Machine-learning estimates, not calculations

formula  functional  remark  work of separation [J/m²]
tetragonal Fe₂B(101)/tetragonal Ta₂Se(001)  surrogate r2SCAN+rVV10  -  1
P4/mcc NbTe4(100) on F-43m BAs(100)  surrogate r2SCAN+rVV10  this method failed a lab check: work of separation  0.8
Co(0001) on BaO-ended BaTiO3(001) (cubic perovskite structure)  surrogate r2SCAN+rVV10  this method failed a lab check: a work of adhesion's change between two substrates  0.8
tetragonal MnF₂(100)/cubic CuCl(110)  surrogate r2SCAN+rVV10  -  0.3
P4/mmm MnPt(001) on Fm-3m TaC(100)  surrogate r2SCAN+rVV10  -  3
R-3m Y2C(0001) on P63/mmc Co(10-11)  surrogate r2SCAN+rVV10  -  3.4
Zr(0001) coating on C54-type TiSi₂(010)  surrogate r2SCAN+rVV10  this method has passed no lab check, and failed one on pairs that react  3.7
hexagonal Ti₃Se₄(112̄0)/hexagonal YbSi₂(112̄0)  surrogate r2SCAN+rVV10  -  0.6
orthorhombic ScGe(010)/tetragonal ZrO₂(100)  surrogate r2SCAN+rVV10  this method failed a lab check: work of separation  2
hexagonal Co(101̄0)/cubic MgSe(100)  surrogate r2SCAN+rVV10  this method failed a lab check: work of separation  1.5
I4/mmm TaNi2(110) on P-421m BaTe3(100)  surrogate r2SCAN+rVV10  this method failed a lab check: work of separation  2.6
Tl(0001) coating on Bi₂O₃(1̄01)  surrogate r2SCAN+rVV10  this method failed a lab check: a work of adhesion's change between two substrates  0.6
Fm-3m TiN(100) on I4/mmm XeF2(101)  surrogate r2SCAN+rVV10  this method failed a lab check: work of separation  3.4
R-3m RbTmS2(10-14) on Cmc21 Ge2ON2(110)  surrogate r2SCAN+rVV10  -  1.1
hexagonal Tc(0001)/rhombohedral MgPSe₃(0001)  surrogate r2SCAN+rVV10  this method failed a lab check: work of separation  2.2
Re(0001) coating on Nb₂O₅(110)  surrogate r2SCAN+rVV10  this method failed a lab check: a work of adhesion's change between two substrates  1.7